Q: What does ML-r2SCAN meta-GGA give for Cu₃MgSr₂N₄ [P4̄m2]?
A: The transverse sound speed is 3.15 km/s.

Task: estimate the ML-r2SCAN meta-GGA result for In₃Pd₂RhTb₃ [P6̄2m].
Answer: elastic constant (C11) 133 GPa

Task: estimate the ML-r2SCAN meta-GGA result for InCu₂GeS₄ [I4̄].
Answer: interband ε2 (2 eV) 3.58

Q: What does ML-HSE06 hybrid DFT give for VLiRb₂F₆ [Fm3̄m]?
A: The electronic polarisability is 9.7 Å³ per formula unit.